crystal; space group; functional; strongest infrared line [cm-1]
Mg2NiWO6; C2/c; ML-r²SCAN+U and HSE06; 535
Cd5Cu10Ge3Pt2S20; P-1; ML-r²SCAN; 323